Read every value below as a machine-learned estimate of what the stated method would give, not as a calculation or measurement. Some random noise has been added.

For one Hf atom in an interstitial position placed at the V5Si3-on-SiGe(001) interface (remark: an idealized interface), surrogate r2SCAN gives the best-site segregation energy as about -2.78 eV.
For the In(101)/Al-ended LiAlO2(101) (γ-LiAlO2 structure) interface after the addition of 6.0 atoms/nm² of B (remark: this method failed a lab check: a work of adhesion's change between two substrates), surrogate r2SCAN+rVV10 gives the impurity-modified work of separation as 1.1 J/m2.
When Ti at an interstitial site in the interfacial region of NiAl/Si(110) (remark: an idealized interface) is treated with surrogate r2SCAN, the dopant segregation energy (positive if the dopant prefers the semiconductor interior to every interface site) is about -1.61 eV.
Question: For RuAl(110)/CaF2(110) (fluorite structure) with 2/3 ML of C between film and substrate (remark: not checked against measurements), what is the work of separation (relaxed, with the impurity staying on whichever surface gives the lower energy) in surrogate r2SCAN? Answer: about 0.5 J/m2.
Surrogate HSE06 | La substituting for Mg as a nearest neighbour of H substituting for O in rock-salt MgO | neutral-pair binding energy (positive when the pair is more stable than its separate neutral parts) | 3.3 eV
This section concerns Ni(001) on TiO2(110) (rutile structure) with 14.4 atoms of C per square nanometre between them (remark: not checked against measurements), whose work of separation in surrogate r2SCAN is about 0.7 J/m2.
Our surrogate r2SCAN estimate of the relaxed separation work (lower of the values for leaving the impurity on the film or on the substrate) for OsB2(110) (ruthenium diboride structure) coated with Tl(0001), with 12.7 atoms of S per square nanometre at the boundary (remark: not checked against measurements) is 0.9 J/m2.
The surrogate r2SCAN result for the separation energy per unit area (after relaxation, impurity kept on the side that minimizes the energy) of Al(111) bonded to Hf-ended aluminium diboride-type HfB2(0001) with O impurities at 1.0e15 cm⁻² in between (remark: not checked against measurements) is about 0.5 J/m2.
